Take the ML-estimated elastic constant C11 of Cs3Ga2I9 to be 16.9 GPa.